Machine-learning estimates, not calculations

According to ML-r2SCAN+rVV10, orthorhombic P (010) deposited on orthorhombic SrSi6N8 (110) has a W_sep of 0.86 J/m2.